Estimates for ideal, clean interfaces

ML-estimated r2SCAN+rVV10 predicts that P4/mmm MnPt(110) on Pnma IrSi(010) has a separation work of 3.57 J/m2.
ML-estimated r2SCAN+rVV10 predicts that the LaMg(110)/Ni₃Sn₄(20-1) interface has a separation work of 2.34 J/m2.
ML-estimated r2SCAN+rVV10 gives the CaTi₂O₄(010)/Cr(100) interface a separation work of 2.75 J/m2.
ML-estimated r2SCAN+rVV10 predicts that P63/mmc Co(10-10) on Pnma Co2Si(001) has a separation work of 3.89 J/m2.